Estimated by a model fitted to DFT

rhombohedral lanthanum aluminate (R-3c), diffusion of interstitial N, q=-3
functional: estimated r2SCAN
migration barrier: 1.62 eV

monoclinic hafnium oxide, Se–Ti defect pair (Se_O–Ti_Hf)
functional: ML-predicted HSE06
binding energy (positive if they attract) (Se_O(0) + Ti_Hf(0) → Se_O–Ti_Hf(0)): 0.75 eV

bixbyite yttrium oxide, N–Zn defect pair (N_O–Zn_Y)
functional: ML-HSE06
binding energy (positive if they attract) (N_O(+4) + Zn_Y(-1) → N_O–Zn_Y(+3)): 2.98 eV

rock-salt magnesium oxide, F–Fe defect pair (F_i–Fe_i)
functional: surrogate HSE06
remark: shallow levels aren't counted
transition level above valence band (+1/0): 3.28 eV

3C-SiC (F-43m), Ag on C's site next to interstitial O
functional: ML-estimated HSE06
binding energy (positive if they attract) (between neutral defects): 1.21 eV

beta-Ga2O3 (C2/m), Be on Ga's site next to Mo on Ga's site
functional: ML-estimated HSE06
remark: shallow levels aren't counted
transition level above valence band (0/-1): 3.6 eV

theta-alumina, Se–Se defect pair (Se_O–Se_O)
functional: surrogate HSE06
binding energy (positive if they attract) (between neutral defects): 0.24 eV

YOF (R-3m), As migration by the interstitial mechanism, rhombohedral, charge -1
functional: ML-predicted r2SCAN
migration barrier: 1.19 eV

wurtzite gallium nitride (P63mc), Mn–Sb defect pair (Mn_Ga–Sb_Ga)
functional: ML-HSE06
binding energy (positive if they attract) (Mn_Ga(+1) + Sb_Ga(+2) → Mn_Ga–Sb_Ga(+3)): -0.63 eV

α-quartz silica (P3221), As–Li defect pair (As_Si–Li_Si)
functional: surrogate HSE06
binding energy (positive if they attract) (As_Si(+1) + Li_Si(0) → As_Si–Li_Si(+1)): 1.27 eV

diamond cubic silicon, Na–Pt defect pair (Na_Si–Pt_Si)
functional: surrogate HSE06
binding energy (positive if they attract) (Na_Si(-1) + Pt_Si(0) → Na_Si–Pt_Si(-1)): 1.82 eV

zinc-blende boron nitride, Sr–vacancy defect pair (Sr_B–V_B)
functional: ML-HSE06
remark: shallow levels aren't counted
transition level above valence band (0/-1): 2.09 eV

zircon-type hafnium silicate, Ga–Zr defect pair (Ga_Si–Zr_Hf)
functional: surrogate HSE06
remark: shallow levels aren't counted
transition level above valence band (-1/-2): 6.56 eV

cubic gallium arsenide, Al–La defect pair (Al_Ga–La_Ga)
functional: ML-HSE06
binding energy (positive if they attract) (between neutral defects): 0.05 eV

wurtzite AlN (P63mc), Li on Al's site next to interstitial Ni
functional: ML-predicted HSE06
binding energy (positive if they attract) (between neutral defects): 4.38 eV

rutile tin dioxide, B–Mg defect pair (B_Sn–Mg_Sn)
functional: ML-estimated HSE06
remark: shallow levels aren't counted
transition level above valence band (+1/0): 0.6 eV

antiferrodistortive strontium titanate, Cu–Si defect pair (Cu_Sr–Si_Ti)
functional: ML-estimated HSE06
remark: shallow levels aren't counted
transition level below conduction band (+1/0): 2.82 eV

3C-gallium phosphide, In–Cu defect pair (In_Ga–Cu_i)
functional: ML-HSE06
binding energy (positive if they attract) (Fermi level at the valence band's top): 0.09 eV

2H-MoS2 (P63/mmc), N on S's site next to interstitial C
functional: ML-predicted HSE06
binding energy (positive if they attract) (N_S(-1) + C_i(+2) → N_S–C_i(+1)): 3.06 eV

ceria (CeO2), Mn in an interstitial position complexed with vanadium in an interstitial position
functional: estimated HSE06
binding energy (positive if they attract) (Mn_i(+3) + vanadium_i(+3) → Mn_i–vanadium_i(+6)): -0.76 eV

InGaZnO4 (P2/m), Ba on Zn's site next to Re on Ga's site, an ordered alloy
functional: ML-predicted HSE06
remark: shallow levels aren't counted
transition level above valence band (+2/+1): 2.3 eV

zinc-blende boron arsenide (F-43m), diffusion of interstitial Sb, q=0
functional: ML-estimated HSE06
migration barrier: 1.6 eV

monoclinic HZO (Pc), Ti–C defect pair (Ti_Hf–C_i), atomically ordered alloy
functional: ML-predicted HSE06
remark: shallow levels aren't counted
transition level above valence band (+4/+2): 3.02 eV

TiO2 (P42/mnm), Mo migration by the interstitial mechanism, rutile, charge +3
functional: ML-r2SCAN
migration barrier: 1.79 eV